Learned estimates of DFT results for known or invented materials (not calculations)

formula & space group & method & remark & result \\
\hline
Cu10 O6 Sr1 & C2 & ML-r²SCAN+U & - & hole mass 3.18 mₑ \\
Ta₀.₅₃Ti₀.₂₇Al₀.₂O₂.₁₇ glass & - & ML-r²SCAN with HSE06's shift & a learned potential made the glass; this method failed a lab check & predicted Tauc band gap 4.38 eV \\